Neural-network predictions for known or invented materials

## a-SiO<sub>2</sub>/a-HfO<sub>2</sub> interface with Te–Zr oxide interlayer (cation ratio 75:25)
ML-r2SCAN meta-GGA results
remark: a learned potential made the glass; this method failed a lab check; the HfO2 is largely crystalline
threshold voltage shift ΔV<sub>th</sub>: -0.718 V

## a-SiO<sub>2</sub>/a-HfO<sub>2</sub> interface with Lu–Po oxide interlayer (cation ratio 75:25)
ML-r2SCAN meta-GGA results
remark: a learned potential made the glass; this method failed a lab check; the HfO2 is largely crystalline
threshold voltage shift ΔV<sub>th</sub>: -0.614 V

## amorphous SiO2/HfO2 with an oxide layer of 75% Sr and 25% V
ML-r2SCAN meta-GGA results
remark: a learned potential made the glass; this method failed a lab check; the HfO2 is largely crystalline
threshold voltage shift ΔV<sub>th</sub>: -0.917 V

## a-SiO<sub>2</sub>/a-HfO<sub>2</sub> interface with Sm–Be oxide interlayer (cation ratio 75:25)
ML-r2SCAN meta-GGA results
remark: a learned potential made the glass; this method failed a lab check; the HfO2 is largely crystalline
threshold voltage shift ΔV<sub>th</sub>: -0.399 V

## amorphous SiO<sub>2</sub>/HfO<sub>2</sub> gate stack with 3.6×10¹⁴ cations/cm² in its 50% Po–50% Ti oxide dipole layer
ML-r2SCAN meta-GGA results
remark: a learned potential made the glass; this method failed a lab check; the HfO2 is largely crystalline
threshold voltage shift ΔV<sub>th</sub>: -0.741 V

## a-SiO<sub>2</sub>/a-HfO<sub>2</sub> interface with Sn–Dy oxide interlayer (cation ratio 75:25)
ML-r2SCAN meta-GGA results
remark: a learned potential made the glass; this method failed a lab check; the HfO2 is largely crystalline
threshold voltage shift ΔV<sub>th</sub>: -0.101 V

## amorphous SiO2/HfO2 with an oxide layer of Tl, at 10.9×10¹⁴ cations/cm²
ML-r2SCAN meta-GGA results
remark: a learned potential made the glass; this method failed a lab check; the HfO2 is largely crystalline
threshold voltage shift ΔV<sub>th</sub>: -1.157 V

## a-SiO<sub>2</sub>/a-HfO<sub>2</sub> interface with Al–V oxide interlayer (cation ratio 75:25)
ML-r2SCAN meta-GGA results
remark: a learned potential made the glass; this method failed a lab check; the HfO2 is largely crystalline
threshold voltage shift ΔV<sub>th</sub>: 0.123 V

## a-SiO<sub>2</sub>/a-HfO<sub>2</sub> interface with V–Te oxide interlayer (cation ratio 75:25)
ML-r2SCAN meta-GGA results
remark: a learned potential made the glass; this method failed a lab check; the HfO2 is largely crystalline
threshold voltage shift ΔV<sub>th</sub>: -0.474 V

## a-SiO<sub>2</sub>/a-HfO<sub>2</sub> interface with Mo–Ga oxide interlayer (cation ratio 75:25)
ML-r2SCAN meta-GGA results
remark: a learned potential made the glass; this method failed a lab check; the HfO2 is largely crystalline
threshold voltage shift ΔV<sub>th</sub>: -0.110 V

## a-SiO<sub>2</sub>/a-HfO<sub>2</sub> interface with Dy–Li oxide interlayer (cation ratio 75:25)
ML-r2SCAN meta-GGA results
remark: a learned potential made the glass; this method failed a lab check; the HfO2 is largely crystalline
threshold voltage shift ΔV<sub>th</sub>: -0.568 V

## amorphous SiO2/HfO2 with an oxide layer of 75% Mo and 25% Ta
ML-r2SCAN meta-GGA results
remark: a learned potential made the glass; this method failed a lab check; the HfO2 is largely crystalline
threshold voltage shift ΔV<sub>th</sub>: -0.265 V